# Predictions of a model fitted to DFT for known or invented materials

| formula | theory | areal energy density of the interface [J m⁻²] |
|---|---|---|
| Al on ZnO(0001) | ML-r2SCAN | -5.81 |